This document contains no calculations or measurements, only machine-learned estimates of what each named method would give. Some random noise has been added.

The short answer is that the ML-predicted HSE06 binding energy E_b (neutral pair from neutral constituents, positive = bound) for Pt on Sc's site next to interstitial Fe in cubic Sc2O3 (Ia-3) is 1.3 eV.
Within ML-predicted HSE06, the association energy for neutral defects (> 0 is attractive) for a vacancy of In next to La on In's site in zinc-blende InP (F-43m) comes to 0.9 eV.
For the vacancy–Cr complex (V_Sr–Cr_Sr) in antiferrodistortive SrTiO3, the ML-predicted HSE06 binding energy Eb for neutral defects (positive = bound) is 2.6 eV.
If you need the pairing energy (neutral pair from neutral constituents, positive if bound) for a defect pair of the Mn interstitial and vanadium replacing Mg in magnesium monoxide, ML-predicted HSE06 gives 4.6 eV.
When the 1NN complex of one Cr atom adsorbed on the sheet with the Ag-on-Mo substitution in MoSe2 monolayer is treated with ML-predicted HSE06, the neutral-pair binding energy (positive when the pair is more stable than its separate neutral parts) is 2.94 eV.
For the binding energy (positive if they attract) (between neutral defects) for a vacancy of P next to B on Ga's site in zinc-blende GaP (F-43m), the ML-predicted HSE06 value is about 0.60 eV.
We consider Cr on W's site next to Si on Se's site in 2H-WSe2 (P63/mmc), for which the ML-predicted HSE06 pairing energy for neutral defects (energy released on pairing) is 0.51 eV.
In this work, the complex binding energy (neutral pair from neutral constituents, energy cost of separating the pair) for S on O's site next to interstitial C in rutile TiO2 (P42/mnm) at the ML-predicted HSE06 level is about 0.7 eV.
The short answer is that the ML-predicted HSE06 binding energy (positive if they attract) (between neutral defects) for interstitial Nb next to interstitial Ti in zinc-blende CdTe (F-43m) is 2.0 eV.
The entry for the complex formed by C substituting for S and Zr in an interstitial position in zinc-blende ZnS (F-43m) records the ML-predicted HSE06 binding energy (positive if they attract) (between neutral defects) as 5.4 eV.
Turning to a vanadium substitutional on Ga adjacent to a Ni substitutional on Ga in GaN, the ML-predicted HSE06 binding energy of the complex (neutral defects, positive if bound) amounts to 1.2 eV.
